Learned estimates of DFT results (not calculations):

ML-r2SCAN gives calcium nitride chloride in Fd-3m a static relative permittivity of 13.4. ML-r²SCAN+rVV10 gives Sr (001)/rock salt-type TaC (001) (remark: this method failed a lab check) an interface separation energy of 1.24 J/m². ML-r2SCAN gives WNi14Ga in P4/mmm a shear modulus μ of 94 GPa. ML-r²SCAN with HSE06 band edges gives nitrogen replacing oxygen (NO) in AgSnO(AsO4) in C2/c (remark: further charges may be stable) an E(0/1−) - E_VBM of 1.54 eV. ML-r2SCAN gives HfVSiAs2 in P-1 (remark: without LO-TO splitting) a highest optical phonon frequency at Γ of 391 cm⁻¹. ML-r²SCAN+rVV10 gives Y3CuTe5 (221) in Pbam (from the bulk band edges) an E_vac − E_VBM of 4.95 eV. ML-r²SCAN+rVV10 predicts that tetragonal HfO2 (100) covered by RbSmSe2 (10-14) (remark: this method failed a lab check) has a work of separation per unit area of 0.99 J/m². ML-r2SCAN predicts that Ta33CrAs2Pt12Au in R3m has a predicted energy gap of 0.00 eV. ML-r²SCAN+rVV10 gives amorphous In0.64Al0.22K0.14O1.36 (remark: a learned potential made the glass) a tensile modulus of 90 GPa. ML-r²SCAN+rVV10 predicts that amorphous Si0.56La0.19Hf0.14Ti0.11O1.905 (remark: a learned potential made the glass) has a tensile modulus of 78 GPa. ML-HSE06 gives Li2NbP6 in R-3 a predicted energy gap of 0.04 eV. ML-DD-RSH-CAM predicts that magnesium replacing gallium (MgGa) in Ga4GeO8 in C2/m (remark: further charges may be stable) has an E(0/1−) - E_VBM of 2.28 eV.